Machine-learning estimates, not calculations

Calculations on a complex of O at the N position and Li at the B position in h-BN with estimated DFT-HSE06 (remark: shallow levels aren't counted) yield a (0/+) defect level below the bottom of the conduction band of 4.89 eV.
Calculations on Ta migration by the interstitial mechanism in Ga2O3 (C2/m) (β-phase, charge +1) with estimated DFT-r2SCAN yield a migration barrier of 1.22 eV.
Calculations on a complex of an interstitial O atom and Zn at the Al position in AlN with ML-DFT-HSE06 (remark: shallow levels aren't counted) yield a (−/0) defect level above the top of the valence band of 1.35 eV.
With ML-predicted DFT-r2SCAN, we obtain for vacancy-mediated Co diffusion on the Si sublattice in 4H-SiC (P63mc) (q=+2) a migration barrier of 4.86 eV.
Calculations on a complex of O at the P position and Nb at the In position in InP with surrogate DFT-HSE06 yield a binding energy (positive means attraction) for neutral pair from neutral constituents of 0.67 eV.
With ML-DFT-HSE06, we obtain for Pd diffusing interstitially in Ge (q=+1) a migration barrier of 0.15 eV.
Calculations on C on O's site next to Nb on Al's site in alpha-Al2O3 (R-3c) with ML-predicted DFT-HSE06 (remark: shallow levels aren't counted) yield a (+/2+) defect level above the top of the valence band of 2.15 eV.
Calculations on a complex of substitutional Ru and substitutional Mg in C (Fd-3m) with ML-estimated DFT-HSE06 (remark: shallow levels aren't counted) yield a (0/+) defect level above the top of the valence band of 2.16 eV.
With estimated DFT-HSE06, we obtain for Na on Zr's site next to Sc on Zr's site in monoclinic ZrO2 (P21/c) (remark: shallow levels aren't counted) a (4−/2−) defect level above the top of the valence band of 1.97 eV.
With surrogate DFT-HSE06, we obtain for a complex of an interstitial Cr atom and P at the Si position in β-Si3N4 a binding energy (positive means attraction) for Fermi energy at the conduction band edge of 1.45 eV.
Calculations on a complex of Y at the Hf position and In at the Hf position in baddeleyite-type HfO2 with estimated DFT-HSE06 (remark: shallow levels aren't counted) yield a (0/+) defect level above the top of the valence band of 0.28 eV.
With ML-DFT-HSE06, we obtain for a complex of In at the Ga position and Hf at the Ga position in GaN a binding energy (positive means attraction) for Fermi energy at the conduction band edge of 0.02 eV.
With estimated DFT-HSE06, we obtain for a complex of W at the Zr position and Sb at the Zr position in HfZrO4 (Pc) (atomically ordered alloy) (remark: shallow levels aren't counted) a (2−/−) defect level above the top of the valence band of 4.89 eV.
With ML-estimated DFT-HSE06, we obtain for Y on Si's site next to interstitial Na in alpha-quartz SiO2 (P3221) a binding energy (positive means attraction) for Y_Si^+ + Na_i^+ ⇌ (Y_Si-Na_i)^2+ of 0.02 eV.
Calculations on H diffusing interstitially in rhombohedral LaAlO3 (R-3c) (q=+1) with estimated DFT-r2SCAN yield a migration barrier of 0.5 eV.
With ML-DFT-HSE06, we obtain for Ge on W's site next to Ti on W's site in 2H-WS2 (P63/mmc) a binding energy (positive means attraction) for Ge_W^- + Ti_W^- ⇌ (Ge_W-Ti_W)^2- of -0.2 eV.
Calculations on a complex of an interstitial Ni atom and C at the O position in C-type Sc2O3 with surrogate DFT-HSE06 yield a binding energy (positive means attraction) for C_O^3+ + Ni_i^+ ⇌ (C_O-Ni_i)^4+ of 0.56 eV.
Calculations on As migration by the interstitial mechanism in YOF (R-3m) (rhombohedral, charge +1) with surrogate DFT-r2SCAN yield a migration barrier of 1.38 eV.
With estimated DFT-HSE06, we obtain for a complex of Sr at the Mo position and Al at the Mo position in 2H-MoS2 (remark: shallow levels aren't counted) a (2−/−) defect level above the top of the valence band of 0.64 eV.
With surrogate DFT-r2SCAN, we obtain for vacancy-mediated Be diffusion on the Ga sublattice in GaP (q=-4) a migration barrier of 1.99 eV.